Formula; Space group; Functional; Magnetic polarization J [T]
orthorhombic SbIr2O7; No. 44; ML-r²SCAN+rVV10; 0.009
tetragonal Ga5Cr4; No. 139; ML-r2SCAN; 0.006
hexagonal Au2Cu2ZnNa; No. 191; ML-r2SCAN; 0.022
tetragonal VCoSbO6; No. 102; ML-HSE06; 0.001